Surrogate-model predictions

wurtzite ZnO, Ge substituting for Zn immediately neighbouring a single Li atom replacing Zn | estimated HSE06 | binding energy in the neutral charge state: 3.28 eV